## orthorhombic Cd$_5$Te$_4$S [No. 44]
ML-r2SCAN+rVV10 and PBEsol+U results
static k value: 11.2

## trigonal LaZrSbO$_6$ [No. 163]
ML-r2SCAN results
static k value: 17.8

## monoclinic Bi$_2$MgPtO$_6$ [No. 11]
ML-r2SCAN results
static k value: 34.1

## orthorhombic BaCuMgF$_6$ [No. 69]
ML-r2SCAN and HSE06 results
static k value: 8.8

## trigonal Ca$_5$Nb$_4$O$_{15}$ [No. 165]
ML-r2SCAN results
static k value: 51.2

## monoclinic Sr$_2$Fe(OH)$_6$ [No. 14]
ML-r2SCAN+U and HSE06 results
static k value: 12.8

## orthorhombic potassium tungstate [No. 62]
ML-r2SCANh results
static k value: 6.24

## K2CdAu4S4 [Ibam]
ML-r2SCAN results
static k value: 9.3

## Dy2O2Se [P-3m1]
ML-r2SCAN+D4 results
static k value: 13.1

## triclinic NaHfAgTeO$_6$ [No. 1]
ML-r2SCAN and PBEsol+U results
static k value: 19.1

## monoclinic Ba$_2$ReF$_8$ [No. 12]
ML-r2SCAN results
static k value: 6.9

## monoclinic Sc$_2$BeNiO$_5$ [No. 10]
ML-r2SCAN+U and HSE06 results
static k value: 14.7

## triclinic Ba$_3$H$_2$As$_4$O$_{14}$ [No. 1]
ML-r2SCAN results
static k value: 9.0

## trigonal Pr$_2$Be$_2$GeO$_7$ [No. 164]
ML-r2SCAN results
static k value: 15.5

## YAl13N14 [P3]
ML-r2SCAN results
static k value: 9.3

## rhombohedral RbZnInS$_2$O$_{10}$ [No. 166]
ML-r2SCAN results
static k value: 8.0